Machine-learning estimates, not calculations

formula  functional  remark  interfacial work of separation [J m⁻²]
P63/mmc Tc(10-11) on I4/mcm CuAl2(110)  ML-estimated r²SCAN+rVV10  -  4.32
orthorhombic K2Se3 (110)/trigonal Pr2O3 (0001) interface  ML-estimated r²SCAN+rVV10  -  0.74
α-Pa (110)/monoclinic Al2O3 (100) interface  ML-estimated r²SCAN+rVV10  this method failed a lab check: work of separation  1.31
P-3m1 La2O3(01-11) on P42/mnm TiO2(100)  ML-estimated r²SCAN+rVV10  -  1.32
cubic LaS (100)/L10 NbIr (101) interface  ML-estimated r²SCAN+rVV10  -  2
L12 ScRh3 (100)/cubic Co2MnGa (100) interface  ML-estimated r²SCAN+rVV10  -  6.06
tetragonal CuAu (001)/tetragonal ZnSnAs2 (100) interface  ML-estimated r²SCAN+rVV10  this method failed a lab check: work of separation  2.08
cubic ZnGa2O4 (100)/PbFCl-type LaSF (001) interface  ML-estimated r²SCAN+rVV10  -  1.82
orthorhombic PdSi (101)/hexagonal PbI2 (0001) interface  ML-estimated r²SCAN+rVV10  this method failed a lab check: work of separation  0.41
C2/m Nb2Se(001) on R-3m SrZrN2(10-14)  ML-estimated r²SCAN+rVV10  this method failed a lab check: work of separation  1.44
monoclinic Te2O5 (10-1)/tetragonal SnO2 (100) interface  ML-estimated r²SCAN+rVV10  -  1.88
P63/mmc AlTi4N3(0001) on I4/mcm TlInSe2(211)  ML-estimated r²SCAN+rVV10  this method failed a lab check: work of separation  2.78
Be (0001) in contact with MoB2 (01−12)  ML-estimated r²SCAN+rVV10  this method has passed no lab check, and failed one on pairs that react  3.3
tetragonal NiSi3P4 (102)/β-TeO3 (01-12) interface  ML-estimated r²SCAN+rVV10  -  2.97
α-Pa (110)/hexagonal MoN (11-20) interface  ML-estimated r²SCAN+rVV10  -  4.88
hexagonal AuSn (10-10)/tetragonal Nb3Si2 (100) interface  ML-estimated r²SCAN+rVV10  -  2.55
hexagonal SrAgP (10-10)/tetragonal Cu2CdSiTe4 (001) interface  ML-estimated r²SCAN+rVV10  -  0.77
P-31m SrSb2O6(11-20) on P-3m1 HfS2(0001)  ML-estimated r²SCAN+rVV10  -  0.27
rhombohedral Ni3S2 (01-12)/orthorhombic Zr3AlN (001) interface  ML-estimated r²SCAN+rVV10  -  2.83
Cmcm VB(010) on Fm-3m PbSe(110)  ML-estimated r²SCAN+rVV10  this method failed a lab check: work of separation  2.09
Cmcm YSi(001) on F-43m ZnS(100)  ML-estimated r²SCAN+rVV10  this method failed a lab check: work of separation  1.54
tetragonal Zr9S2 (101)/rhombohedral ZnSnF6 (01-12) interface  ML-estimated r²SCAN+rVV10  this method failed a lab check: work of separation  3.25
cubic SrTl (111)/rhombohedral NiCl2 (0001) interface  ML-estimated r²SCAN+rVV10  this method failed a lab check: work of separation  0.51
orthorhombic YGe (111)/fcc Cu (100) interface  ML-estimated r²SCAN+rVV10  -  2.39
I4/mmm WSi2(110) on Pm-3m KZnF3(110)  ML-estimated r²SCAN+rVV10  this method failed a lab check: work of separation  1.15
I4/m Nb4N5(100) on I4/mmm Sr4As2O(101)  ML-estimated r²SCAN+rVV10  this method failed a lab check: work of separation  1.16
tetragonal Pb2ZrTiO6 (100) [perovskite (110)]/orthorhombic LaScO3 (100) interface  ML-estimated r²SCAN+rVV10  -  2.79
B27-TiB (101)/cubic LaB6 (111) interface  ML-estimated r²SCAN+rVV10  -  2.94
B2 TiTc (110)/monoclinic Nb2Se3 (10-1) interface  ML-estimated r²SCAN+rVV10  -  2.18
tetragonal CuAu (110)/orthorhombic CrB (010) interface  ML-estimated r²SCAN+rVV10  -  3.2
Cmcm LaRh(010) on Fm-3m ZrN(100)  ML-estimated r²SCAN+rVV10  -  1.6
tetragonal MoSi2 (101)/cubic Gd2O3 (110) interface  ML-estimated r²SCAN+rVV10  this method failed a lab check: work of separation  1.44